Predictions of a model fitted to DFT for real and hypothetical materials (not calculations):

| crystal | system | method | remark | result |
|---|---|---|---|---|
| interface between TiAl(101) and Li2SiO3(100) | - | ML-r2SCAN+rVV10 with HSE06 band edges | - | electron barrier 2.36 eV |
| Fm-3m Cu(111) on Pmn21 Cu2CdGeS4(010) | - | ML-r2SCAN+rVV10 | this method failed a lab check | work of separation 1.25 J/m² |
| ζ-Fe2N-type W2C(101)/InSe(0001) [P-6m2] junction | - | ML-r2SCAN+rVV10 | this method failed a lab check | work of separation 1.67 J/m² |
| kesterite copper magnesium tin selenide | Si_Cu, growth conditions most conducive to defect formation | ML-r2SCAN with HSE06 band edges | further charges may be stable | formation energy with Fermi level in mid gap 1.66 eV |